Sr3Mg4Sn4 in Immm by ML-r2SCAN meta-GGA → elastic constant (C13) 16 GPa
ReNb3O8 in Cm by ML-r2SCAN+U → elastic constant (C13) 125 GPa